Estimates, from a fitted model

Columns: ML-estimated melting point [K]; ML-estimated linear thermal expansion coefficient [×10⁻⁶ K⁻¹]; ML-estimated bulk modulus B [GPa]
SmIn4Ni = 1115 16.7 71
Rb1.76Cs0.24TeBr6 (#225) = 967 39.2 14.5
Al2In = 691 23.3 63
Co2NiSi = 1505 12.1 226
MoN0.9306As0.0094 = 2112 7.9 349
Br6K3La (#225) = 922 31.8 13.8
HO4Re = 507 35.6 18.9
SiW2 = 2520 7.1 293